Estimates for ideal, clean interfaces

1. monoclinic MoO<sub>2</sub>(010) on rhombohedral Al<sub>4</sub>C<sub>3</sub>(0001): surrogate r2SCAN+rVV10 (remark: this method failed a lab check: work of separation) interface separation energy 1.2 J/m^2
2. perovskite LaRhO<sub>3</sub>(001) on cubic Ba<sub>2</sub>MgWO<sub>6</sub>(110): surrogate r2SCAN+rVV10 interface separation energy 1.1 J/m^2